Surrogate-model predictions

Crystal  Method  Remark  Result
P6_3/mmc Hf(0001)/Pm-3m YB6(110)  estimated r2SCAN+rVV10  -  interface separation energy 4.44 J/m2
Pbcn W2C(010)/P2_12_12_1 ZnO2H2(001)  estimated r2SCAN+rVV10  this method failed a lab check: work of separation  interface separation energy 2.37 J/m2
R-3m RbHoO2(0001)/Cccm SrGa2Te4(110)  estimated r2SCAN+rVV10  -  interface separation energy 0.58 J/m2
Pt(111) on Sc-ended ScB2(11−21) (aluminium diboride structure)  estimated r2SCAN+rVV10  this method has passed no lab check, and failed one on pairs that react  work of interfacial separation per unit area 4.11 J/m2
AgMg(110)/MoO2(−101) interface  estimated r2SCAN+rVV10  this method has passed no lab check, and failed one on pairs that react  work of interfacial separation per unit area 1.76 J/m2
P6/mmm YSi2(11-20) on Fm-3m NiSi2(110)  estimated r2SCAN+rVV10  -  interface separation energy 1.46 J/m2
Pt(111)/ScB2(10−11) interface  estimated r2SCAN+rVV10  this method has passed no lab check, and failed one on pairs that react  work of interfacial separation per unit area 4.19 J/m2
Pnnm FeP2(010)/F-43m GaP(110)  estimated r2SCAN+rVV10  -  interface separation energy 1.14 J/m2
C2/m CoGe(110)/P6_3/mmc MoS2(0001)  estimated r2SCAN+rVV10  this method failed a lab check: work of separation  interface separation energy 0.82 J/m2
Cmcm ScSi(001)/P6_3mc AlN(10-10)  estimated r2SCAN+rVV10  this method failed a lab check: work of separation  interface separation energy 2.63 J/m2
Fddd TiGe2(111)/Pna2_1 CdP2(010)  estimated r2SCAN+rVV10  this method failed a lab check: work of separation  interface separation energy 0.94 J/m2
I4/mmm WSi2(001)/I-4 Ni3P(110)  estimated r2SCAN+rVV10  -  interface separation energy 3.25 J/m2
Fm-3m Fe3Si(110)/Fd-3m Lu2Ti2O7(110)  estimated r2SCAN+rVV10  this method failed a lab check: work of separation  interface separation energy 1.32 J/m2
Pm-3n Cr3Si(110) on Fd-3m Gd2Sn2O7(110)  estimated r2SCAN+rVV10  this method failed a lab check: work of separation  interface separation energy 2.5 J/m2
Cmcm Zr3AlN(010)/I-4 Ni3P(101)  estimated r2SCAN+rVV10  -  interface separation energy 4.48 J/m2
Pm-3m FeRh(110)/Im-3m W(110)  estimated r2SCAN+rVV10  -  interface separation energy 4.76 J/m2
P63/mmc NiSb(10-11) on Pbcn FeAl3Si2(100)  estimated r2SCAN+rVV10  -  interface separation energy 2.56 J/m2
Im-3m Cs(111)/P6_3/mmc Li3P(10-10)  estimated r2SCAN+rVV10  this method failed a lab check: work of separation  interface separation energy 0.29 J/m2
P4/nmm TmOI(001)/I-4 ZnAl2Se4(100)  estimated r2SCAN+rVV10  -  interface separation energy 0.15 J/m2
I-4 ZnGa2Se4(100)/Cmc2_1 Bi2SiO5(100)  estimated r2SCAN+rVV10  -  interface separation energy 0.83 J/m2
Co(0001)/B-ended HfB2(0001) interface  estimated r2SCAN+rVV10  this method has passed no lab check, and failed one on pairs that react  work of interfacial separation per unit area 5.09 J/m2
P-62m Pt2Ge(10-10) on Pm-3m TmIn3(111)  estimated r2SCAN+rVV10  -  interface separation energy 2.79 J/m2
Fd-3m MgCu2(110)/P6_3/m Ti3Se4(10-10)  estimated r2SCAN+rVV10  -  interface separation energy 1.64 J/m2
P6/mmm MgB2(0001)/P-3m1 CaMg2Sb2(0001)  estimated r2SCAN+rVV10  this method failed a lab check: work of separation  interface separation energy 1.69 J/m2
R-3c Cr2O3(0001)/P2_12_12_1 As2O5(110)  estimated r2SCAN+rVV10  -  interface separation energy 1.31 J/m2
R-3m RbLaS2(10-14) on P213 FeSi(110)  estimated r2SCAN+rVV10  -  interface separation energy 1.02 J/m2
P4/mbm Mo3B2(100)/C2/c BiVO4(11-1)  estimated r2SCAN+rVV10  this method failed a lab check: work of separation  interface separation energy 2.28 J/m2
I4/mcm CuAl2(101) on C2/m As2Te3(001)  estimated r2SCAN+rVV10  this method failed a lab check: work of separation  interface separation energy 0.95 J/m2
Im-3m Li(110)/F-43m Li2AgSb(100)  estimated r2SCAN+rVV10  this method failed a lab check: work of separation  interface separation energy 1.22 J/m2
R-3m B6As(10-11)/Pm-3m Rb3AuO(110)  estimated r2SCAN+rVV10  -  interface separation energy 0.53 J/m2
P4/nmm NaMgAs(001)/P6_3mc BeO(10-10)  estimated r2SCAN+rVV10  -  interface separation energy 0.74 J/m2
Cmcm TaB(010)/Pm-3m SrHg(110)  estimated r2SCAN+rVV10  -  interface separation energy 2.41 J/m2